Surrogate-model predictions

YB2(10-11) [P6/mmm] grown on Al2O3(01-12) [R-3c]
functional: ML-predicted r²SCAN+rVV10
remark: this method failed a lab check: work of separation
work of separation W_sep: 1.83 J m⁻²